Surrogate-model predictions

[estimated r2SCAN] bulk 2H-WSe2, interstitial P diffusion, +1 charge state: migration barrier = 0.98 eV
[ML-r2SCAN] tetragonal ZrO2, interstitial Pt diffusion, neutral: migration barrier = 1.32 eV
[ML-estimated HSE06] SiC [P63mc], Co migration by the interstitial mechanism, 4H, charge +3: migration barrier = 3.24 eV
[ML-estimated r2SCAN] HfO2 [Pca21], Cu migration by the interstitial mechanism, polar orthorhombic, charge 0: migration barrier = 1.2 eV
[ML-predicted r2SCAN] NiSi2 [Fm-3m], Co migration by the vacancy mechanism, fluorite-type, on Si's site, paired with a vacancy of Si: migration barrier = 1.86 eV
[ML-HSE06] CdTe, interstitial Zr diffusion, +1 charge state: migration barrier = 1.33 eV
[ML-predicted HSE06] SnO [P4/nmm], Zr migration by the interstitial mechanism, tetragonal, charge +2: migration barrier = 1.27 eV
[ML-predicted r2SCAN] GeO2 [P42/mnm], Cd migration by the interstitial mechanism, rutile, charge 0: migration barrier = 0.39 eV
[ML-predicted HSE06] rutile SnO2, interstitial Cr diffusion, +1 charge state: migration barrier = 0.44 eV
[ML-HSE06] GaSb, vacancy-assisted diffusion of substitutional Ti on Ga sites, -2 charge state: migration barrier = 1.93 eV
[surrogate r2SCAN] fluorite-type CaF2, interstitial Te diffusion, +2 charge state: migration barrier = 1.51 eV
[ML-r2SCAN] GaAs, vacancy-assisted diffusion of substitutional Cl on As sites, +1 charge state: migration barrier = 2.58 eV